Task: estimate the ML-r2SCAN+U result for Ba2LaO8Ti3 (P4/mmm).
Answer: rms band velocity at the Fermi level 3.3 ×10⁵ m/s

Task: estimate the ML-DFT (r2SCAN) result for Ge2Pd3Y (C2/m).
Answer: rms band velocity at the Fermi level 3.4 ×10⁵ m/s

Task: estimate the ML-r2SCAN+rVV10 result for Bi3Sc6SeTe2 (C2/m).
Answer: rms band velocity at the Fermi level 4.2 ×10⁵ m/s

Task: estimate the ML-DFT (r2SCAN) result for Al2La2Pd3Pt (P3m1).
Answer: rms band velocity at the Fermi level 5.8 ×10⁵ m/s

Task: estimate the ML-DFT (r2SCAN) result for AgCa3Sc2 (P4/mmm).
Answer: rms band velocity at the Fermi level 2.9 ×10⁵ m/s

Task: estimate the ML-DFT (r2SCAN) result for AlB2Sb2 (P4/mbm).
Answer: rms band velocity at the Fermi level 8 ×10⁵ m/s

Task: estimate the ML-DFT (r2SCAN) result for AlOsTi2 (Pmma).
Answer: rms band velocity at the Fermi level 3.1 ×10⁵ m/s

Q: What does ML-DFT (r2SCAN) give for CrHf7N2Sb4Zr2 (P63mc)?
A: The rms band velocity at the Fermi level is 2.9 ×10⁵ m/s.

Task: estimate the ML-DFT (r2SCAN) result for TeTm8 (P-62m).
Answer: rms band velocity at the Fermi level 2.5 ×10⁵ m/s

Task: estimate the ML-DFT (r2SCAN) result for Pt5RhZn4 (P4/mmm).
Answer: rms band velocity at the Fermi level 6.9 ×10⁵ m/s

Task: estimate the ML-DFT (r2SCAN) result for Al12C7NZr20 (P4mm).
Answer: rms band velocity at the Fermi level 3.1 ×10⁵ m/s

Task: estimate the ML-DFT (r2SCAN) result for Mg2S3Sc (P-3m1).
Answer: rms band velocity at the Fermi level 4.9 ×10⁵ m/s

Task: estimate the ML-DFT (r2SCAN) result for As2CaCr2 (I4/mmm).
Answer: rms band velocity at the Fermi level 4.1 ×10⁵ m/s

Q: What does ML-DFT (r2SCAN) give for Pt2TiZn2 (Pmmn)?
A: The rms band velocity at the Fermi level is 4.4 ×10⁵ m/s.

Q: What does ML-DFT (r2SCAN) give for Ag4Ga3 (R-3m)?
A: The rms band velocity at the Fermi level is 11 ×10⁵ m/s.

Q: What does ML-DFT (r2SCAN) give for La2Te3Y (P-62m)?
A: The rms band velocity at the Fermi level is 3.8 ×10⁵ m/s.

Task: estimate the ML-DFT (r2SCAN) result for SrYZr2 (F-43m).
Answer: rms band velocity at the Fermi level 3.2 ×10⁵ m/s

Q: What does ML-DFT (r2SCAN) give for In2Ni9Pr (P4/mbm)?
A: The rms band velocity at the Fermi level is 2.5 ×10⁵ m/s.

Task: estimate the ML-DFT (r2SCAN) result for AgInMg9Sn (P-3m1).
Answer: rms band velocity at the Fermi level 9 ×10⁵ m/s

Task: estimate the ML-DFT (r2SCAN) result for ScZr3Mg4 (P4/mmm).
Answer: rms band velocity at the Fermi level 2.9 ×10⁵ m/s

Q: What does ML-DFT (r2SCAN) give for AlGaLa2Ni4 (C2/m)?
A: The rms band velocity at the Fermi level is 3.9 ×10⁵ m/s.

Q: What does ML-DFT (r2SCAN) give for Ca2Ni3PtGe4 (P-4m2)?
A: The rms band velocity at the Fermi level is 5.6 ×10⁵ m/s.

Q: What does ML-DFT (r2SCAN) give for HfRhCuSn (F-43m)?
A: The rms band velocity at the Fermi level is 3.5 ×10⁵ m/s.

Q: What does ML-DFT (r2SCAN) give for Ba15Cu6La5Zn2 (C2/m)?
A: The rms band velocity at the Fermi level is 1.8 ×10⁵ m/s.